Surrogate-model predictions

Within estimated HSE06, a nearest-neighbor pair of substitutional Si on the Hf sublattice and substitutional Na on the Hf sublattice in ferroelectric orthorhombic HfO2 is found to have a binding energy (Fermi level at mid-gap) of 0.86 eV. A titanium atom occupying an aluminum lattice site adjacent to vanadium at an interstitial site in sapphire (Al₂O₃) was studied in ML-predicted HSE06, where its binding energy (positive if they attract) (Ti_Al(-1) + vanadium_i(0) → Ti_Al–vanadium_i(-1)) equals 1.31 eV. Within ML-HSE06, the nearest-neighbour configuration of substitutional Au on the C site and the Te-on-C substitution in 3C-SiC is found to have a pair binding energy at total charge +2 of 0.39 eV.